# ML estimates (not first-principles results)

Be3Ge9S10Se3Zn (space group P-1) by ML-DD-r²SCANH with spin-orbit coupling -> predicted electronic band gap 1.86 eV
AsCr4O3 (space group P63/mmc) by ML-HSE06 hybrid DFT -> predicted electronic band gap 0.00 eV
BiLiTe2 (space group R-3m) by ML-HSE06 hybrid DFT -> predicted electronic band gap 1.47 eV
LiCs3Mn2Cl9 (space group P-3m1) by ML-HSE06 hybrid DFT -> predicted electronic band gap 0.00 eV